Output of a DFT surrogate.

ML-r²SCAN+rVV10 gives CsRbSnCl₄ (I4mm, No. 107) a CBM effective mass of 0.37 m_e.

ML-r²SCAN+U predicts that CaCo₂F₆ (P4₂/mnm, No. 136) has a CBM effective mass of 24.6 m_e.

ML-r²SCAN predicts that Rb₃BeH₅ (I4/mcm, No. 140) has a CBM effective mass of 0.96 m_e.

ML-r²SCAN+U+rVV10 gives Ca2MnI6 (R-3) a CBM effective mass of 1.90 m_e.

ML-r²SCAN+rVV10 predicts that C₁₄H₁₀IN₃O₂ (P1̄, No. 2) has a CBM effective mass of 6.8 m_e.

ML-r²SCAN+rVV10 gives Al₄(As₂S₆)₃ (P2₁/c, No. 14) a CBM effective mass of 1.20 m_e.

ML-r²SCAN+rVV10 gives Ba8Sr4Sb3N3O3 (P-1) a CBM effective mass of 0.46 m_e.

ML-r²SCAN+U gives CaMo₂O₄ (Fd3̄m, No. 227) a CBM effective mass of 0.54 m_e.

ML-r²SCAN gives Ba₃WO₆ (P2₁/c, No. 14) a CBM effective mass of 0.92 m_e.

ML-r²SCAN+rVV10 predicts that ordered Tl₂PdI₀.₅Br₀.₅Cl₅ (P3, No. 143) has a CBM effective mass of 1.25 m_e.

ML-r²SCAN+U gives GdOsO₄ (I4₁/amd, No. 141) a CBM effective mass of 1.77 m_e.

ML-r²SCAN predicts that Ba₂Zr₃O₈ (P3, No. 143) has a CBM effective mass of 1.63 m_e.

ML-r²SCAN, without spin-orbit coupling, over all directions predicts that ZnBeCr₄S₈ (F4̄3m, No. 216) has a CBM effective mass of 0.67 m_e.

ML-r²SCAN+rVV10 predicts that KGd(CO₃)₂ (C2/c, No. 15) has a CBM effective mass of 8.9 m_e.

ML-r²SCAN+rVV10 gives U₂H₂IBr₃ (P3m1, No. 156) a CBM effective mass of 3.4 m_e.

ML-r²SCAN+U gives Bi3FeSn4O14 (P-43m) a CBM effective mass of 11.9 m_e.

ML-r²SCAN gives FeSiSe (Pca2₁, No. 29) a CBM effective mass of 1.69 m_e.

ML-r²SCAN gives Li6Sc3U5Pd3O26 (C2/c) a CBM effective mass of 11.7 m_e.

ML-r²SCAN gives monazite-type SrCrO₄ a CBM effective mass of 8.5 m_e.

ML-r²SCAN+rVV10 predicts that C₈H₈Na₂N₄O₅Te (P1̄, No. 2) has a CBM effective mass of 6.6 m_e.

ML-r²SCAN gives KMoO2F3 (Cm) a CBM effective mass of 5.5 m_e.

ML-r²SCAN gives CeLu₁₂Hf₁₀O₄₀ (Pm, No. 6) a CBM effective mass of 43 m_e.

ML-r²SCAN+rVV10 predicts that Rb₂PdBr₂Cl₂ (Cmmm, No. 65) has a CBM effective mass of 0.95 m_e.

ML-r²SCAN gives BaSc₂F₈ (C2/m, No. 12) a CBM effective mass of 6.1 m_e.